Estimated by a model fitted to DFT

surrogate HSE06 hybrid DFT run on diamond-cubic Ge (Fd-3m), Ti on Ge's site next to interstitial Cu finished: Eb for neutral defects (> 0 is attractive) = 0.19 eV
estimated HSE06 hybrid DFT run on zincblende Si0.5Ge0.5, S at the Si position neighboring Be at an interstitial site, an ordered alloy finished: Eb for p-type limit, EF = Ev (> 0 is attractive) = -0.26 eV
surrogate HSE06 hybrid DFT run on bixbyite In2O3, vanadium at an interstitial site neighboring vanadium at an interstitial site finished: Eb for n-type limit, EF = Ec (> 0 is attractive) = 0.48 eV
surrogate HSE06 hybrid DFT run on rutile TiO2, B at the Ti position neighboring Ge at the Ti position finished: Eb for neutral defects (> 0 is attractive) = 0.05 eV
ML-estimated HSE06 hybrid DFT run on m-ZrO2, La at the Zr position neighboring Li at an interstitial site finished: Eb for La_{Zr}[-] + Li_{i}[+] ⇌ (La_{Zr}–Li_{i})[0] (> 0 is attractive) = 0.34 eV
ML-predicted HSE06 hybrid DFT run on alpha-Al2O3, B at the Al position neighboring W at the Al position finished: Eb for B_{Al}[0] + W_{Al}[+] ⇌ (B_{Al}–W_{Al})[+] (> 0 is attractive) = 0.47 eV
ML-predicted HSE06 hybrid DFT run on indium gallium zinc oxide (InGaZnO4) (No. 10), Be at the In position neighboring La at the Zn position, an ordered alloy finished: Eb for Be_{In}[+] + La_{Zn}[+] ⇌ (Be_{In}–La_{Zn})[2+] (> 0 is attractive) = 0.37 eV
surrogate HSE06 hybrid DFT run on sphalerite (ZnS), Fe at the Zn position neighboring F at an interstitial site finished: Eb for Fe_{Zn}[+] + F_{i}[-] ⇌ (Fe_{Zn}–F_{i})[0] (> 0 is attractive) = 0.75 eV